Estimated by a model fitted to DFT

Fm$\bar{3}$m BaSe(100) on R$\bar{3}$m TlBiTe$_2$(10$\bar{1}$4)
functional: ML-estimated r2SCAN+rVV10
work of separation: 0.68 J/m²

C2/m Nb$_6$C$_5$(11$\bar{1}$) on Pm$\bar{3}$m PrCd(111)
functional: ML-estimated r2SCAN+rVV10
work of separation: 2.94 J/m²

P$\bar{6}$m2 WC(10$\bar{1}$0) on Cmcm BaCu$_4$S$_3$(010)
functional: ML-estimated r2SCAN+rVV10
remark: this method failed a lab check: work of separation
work of separation: 0.88 J/m²

Pm$\bar{3}$m K$_3$AuO(100) on P2$_1$ HfZrO$_4$(001) [ferroelectric hafnia (100)]
functional: ML-estimated r2SCAN+rVV10
work of separation: 0.68 J/m²

4H SiC(11-20) on Pnna GeAsSe(001)
functional: ML-estimated r2SCAN+rVV10
work of separation: 1.05 J/m²

I4/mcm Co$_2$B(211) on Fm$\bar{3}$m Co$_2$MnGa(110)
functional: ML-estimated r2SCAN+rVV10
work of separation: 4.33 J/m²

Fd$\bar{3}$m LiZn(110) on R$\bar{3}$ ZnTiO$_3$(10$\bar{1}$4)
functional: ML-estimated r2SCAN+rVV10
remark: this method failed a lab check: work of separation
work of separation: 1.31 J/m²

P6$_3$/mmc Mo$_2$GaC(0001) on I4/mmm TiAl$_3$(001)
functional: ML-estimated r2SCAN+rVV10
work of separation: 5.01 J/m²

I4/mcm Ta2Ni(110) on R-3m CuCrO2(1-102)
functional: ML-estimated r2SCAN+rVV10
remark: this method failed a lab check: work of separation
work of separation: 3.05 J/m²

film of Pnma CaSnO3(010) on R-3m LiCoO2(10-14)
functional: ML-estimated r2SCAN+rVV10
work of separation: 2.2 J/m²

P312 SrGeTeO6(11-20) on P42/mnm GeO2(100)
functional: ML-estimated r2SCAN+rVV10
work of separation: 0.87 J/m²

F$\bar{4}$3m ScPdSb(110) on P6$_2$22 CrSi$_2$(10$\bar{1}$0)
functional: ML-estimated r2SCAN+rVV10
work of separation: 3.03 J/m²

Fm-3m Cu(110) on P-3m1 CaMg2N2(10-11)
functional: ML-estimated r2SCAN+rVV10
remark: this method failed a lab check: work of separation
work of separation: 1.78 J/m²

I4/mcm Mo$_5$Si$_3$(101) on R$\bar{3}$c AlF$_3$(0001)
functional: ML-estimated r2SCAN+rVV10
remark: this method failed a lab check: work of separation
work of separation: 0.68 J/m²

MgSiN$_2$(100)–Ru(0001) interface
functional: ML-estimated r2SCAN+rVV10
remark: this method failed its lab check
work of separation: 2.58 J/m²

C2/m TiO(001) on P6$_3$/mcm Sc$_5$Ge$_3$(10$\bar{1}$1)
functional: ML-estimated r2SCAN+rVV10
work of separation: 2.21 J/m²

Im$\bar{3}$m Ta(110) on P2$_1$/c La$_2$Si$_2$O$_7$(011)
functional: ML-estimated r2SCAN+rVV10
remark: this method failed a lab check: work of separation
work of separation: 0.96 J/m²

Pm-3m TaIr3(100) on Fm-3m ZrB12(100)
functional: ML-estimated r2SCAN+rVV10
work of separation: 5.55 J/m²

P4/nmm TaMoN(001) on Pnnm CuSe2(101)
functional: ML-estimated r2SCAN+rVV10
work of separation: 1.47 J/m²

Pna21 LiB3O5(100) on P213 FeSi(110)
functional: ML-estimated r2SCAN+rVV10
work of separation: 0.81 J/m²

Pm$\bar{3}$m PdCu$_3$(110) on P6$_3$/mmc Ho(10$\bar{1}$0)
functional: ML-estimated r2SCAN+rVV10
work of separation: 3.73 J/m²

Fm$\bar{3}$m LuS(100) on P2$_1$/c La$_2$Si$_2$O$_7$(011)
functional: ML-estimated r2SCAN+rVV10
remark: this method failed a lab check: work of separation
work of separation: 1.2 J/m²

I4/mcm Cr$_5$B$_3$(001) on P6/mmm YB$_2$(11$\bar{2}$0)
functional: ML-estimated r2SCAN+rVV10
work of separation: 4.55 J/m²

Im-3m Nb(110) on P-3m1 BaMg2Bi2(10-11)
functional: ML-estimated r2SCAN+rVV10
remark: this method failed a lab check: work of separation
work of separation: 1.38 J/m²